Surrogate-model predictions

Task: estimate the surrogate r2SCAN+rVV10 result for Cmcm SrSn(010) on P-6m2 LiPd(0001).
Answer: work of separation 1.7 J m⁻²

Task: estimate the surrogate r2SCAN+rVV10 result for B(11-20) (R-3m) grown on CdP2(100) (Pna2_1).
Answer: work of separation 1.4 J m⁻²

Q: What does surrogate r2SCAN+rVV10 give for V3Sb(111) (Pm-3n) grown on ZrS(001) (P4/nmm)?
A: The work of separation is 2.3 J m⁻².

Task: estimate the surrogate r2SCAN+rVV10 result for CaTi2O4(001) (Cmcm) grown on OsAl2(001) (I4/mmm) (remark: this method failed a lab check: work of separation).
Answer: work of separation 2.1 J m⁻²

Q: What does surrogate r2SCAN+rVV10 give for Ti3AlN(100) (Pm-3m) grown on LaP(100) (Fm-3m) (remark: this method failed a lab check: work of separation)?
A: The work of separation is 2.6 J m⁻².

Q: What does surrogate r2SCAN+rVV10 give for ScPtSb(100) (F-43m) grown on CrSi2(10-10) (P6_222)?
A: The work of separation is 2.6 J m⁻².

Task: estimate the surrogate r2SCAN+rVV10 result for Fm-3m Th(100) on Pnma SrHfO3(101) (remark: this method failed a lab check: work of separation).
Answer: work of separation 1.4 J m⁻²

Task: estimate the surrogate r2SCAN+rVV10 result for NiAs(10-10) (P6_3/mmc) grown on Pt2Si(101) (I4/mmm).
Answer: work of separation 1.7 J m⁻²

Task: estimate the surrogate r2SCAN+rVV10 result for Mo3Ga(100) (Pm-3n) grown on GaGeTe(0001) (R-3m) (remark: this method failed a lab check: work of separation).
Answer: work of separation 1.7 J m⁻²

Q: What does surrogate r2SCAN+rVV10 give for the Mg-terminated MgB2(0001)–Ir(001) interface (remark: this method has passed no lab check, and failed one on pairs that react)?
A: The work of separation is 4.5 J m⁻².

Q: What does surrogate r2SCAN+rVV10 give for Na(110) (Im-3m) grown on ZrO2(110) (Pca2_1) (remark: this method failed a lab check: work of separation)?
A: The work of separation is 0.9 J m⁻².

Q: What does surrogate r2SCAN+rVV10 give for P-3m1 Er2O2Se(0001) on I4/mmm Rb2CaH4(001)?
A: The work of separation is 0.3 J m⁻².